Properties predicted by machine learning for possibly hypothetical materials (not simulated directly).

We ran ML-r2SCAN+rVV10 on a Cu₃Au(111) coating on bixbyite-type In₂O₃(110) (remark: this method failed a lab check) and found that its ideal work of separation is 1.48 J/m².
We ran ML-r2SCAN on amorphous Fe75Sr14Ti11 oxynitride with 36% N (remark: a learned potential made the glass) and found that its static k value is 16.9.
When amorphous In54Si24Sn22 oxide is calculated with ML-r2SCAN (remark: a learned potential made the glass), the static k value is 12.6.
When C9H10FN3O [R-3m] is calculated with ML-r2SCAN+rVV10, the predicted electronic band gap is 3.54 eV.
When the CuZn(110)/single-layer PtSe₂ contact is calculated with ML-r2SCAN+rVV10, the energy per unit area to separate the interface into unrelaxed slabs is 0.92 J/m².
We ran ML-r2SCAN+rVV10 on a Li(110) coating on ScPO₄(100) (remark: this method failed a lab check) and found that its ideal work of separation is 0.90 J/m².
We ran ML-r2SCAN on a (2 1 0)-oriented surface of NaRaIrH₆ [F-43m] (from the bulk band edges) and found that its E_vac − E_VBM is 4.94 eV.
We ran ML-r2SCAN on Sr3PbO4 [Pmn21] (remark: without LO-TO splitting) and found that its highest phonon wavenumber at q = 0 (without LO–TO splitting) is 458 cm⁻¹.
We ran ML-r2SCAN+rVV10 on 73SnO₂-27GeO₂ glass (mol%) (remark: a learned potential made the glass) and found that its E is 108 GPa.
We ran ML-r2SCAN on Er on β-Ga2O3(100) and found that its interfacial energy is -6.94 J/m².
We ran ML-r2SCAN+rVV10 on a hexagonal CdS(0001)A/Bi₂Ti₄O₁₁(100) junction (remark: this method failed a lab check) and found that its ideal work of separation is 0.57 J/m².
When GdSb(100) on AlSb(100) is calculated with ML-r2SCAN+rVV10 with HSE06 band edges (remark: this method failed a lab check; 4f levels left out), the n-type SBH is 1.28 eV.
We ran ML-HSE06+SOC on a ZnSe/Al₀.₀₆₂₅Ga₀.₉₃₇₅As₀.₆₈₇₅P₀.₁₂₅Sb₀.₁₈₇₅ heterostructure, strained to GaAs (001) (remark: this method failed a lab check) and found that its conduction band offset (Al₀.₀₆₂₅Ga₀.₉₃₇₅As₀.₆₈₇₅P₀.₁₂₅Sb₀.₁₈₇₅ relative to ZnSe) is 0.03 eV.
We ran ML-r2SCAN on the Th_Hg–Hg_Th double antisite in Th₈TiCu₃Ag₂Hg₂ [P-1] (charge: 0) and found that its total energy change on exchanging the positions of two nearby atoms is 0.94 eV.
We ran ML-r2SCAN on Sr₂Ag₃Ga₅ [P-4m2] and found that its B0 is 61 GPa.
When the (010) surface of Ga4SnSe7 [P222] is calculated with ML-r2SCAN, the E_vac − E_VBM is 5.73 eV.
We ran ML-PBEsol on Ba₂AlSi₃ [P-6m2] and found that its resistivity ρ at 300 K is 51 μΩ-cm.
When a (1 0 1)-oriented surface of BiFeS₃ [P2₁/m] (from the bulk band edges) is calculated with ML-HSE06, the E_vac − E_VBM is 6.13 eV.
We ran ML-r2SCAN on BaCa₂O₃ [P4₂/nmc] and found that its r2SCAN-BTE orientationally averaged lattice thermal conductivity at 300 K in the isotopically pure limit is 4.1 W/m·K.
We ran an ML model of the study of a defect (r2SCAN, against HSE06's band edges) on the Mn_Ti defect in wurtzite-derived ZnTiN₂ (remark: further charges may be stable) and found that its mid-gap defect formation energy in the most favourable chemical-potential limit is 1.03 eV.
We ran ML-r2SCAN+rVV10 on Ge₃₂Sn₆Se₆₂ glass (remark: a learned potential made the glass) and found that its E is 19.7 GPa.
We ran ML-r2SCAN+rVV10 with HSE06 band edges on the Bi(0001)/single-layer HfS₂ contact (remark: this method failed a lab check) and found that its n-type SBH is 0.23 eV.
We ran ML-r2SCAN+rVV10 with HSE06 band edges on a Na(110) coating on AlF₃(11−20) and found that its n-type SBH is 1.48 eV.
When the V_O⁰ defect in Sr₂LaAl₃Fe₂O₁₂ [I4₁/acd] (O-rich growth conditions) is calculated with ML-r2SCAN+rVV10, the formation energy is 1.42 eV.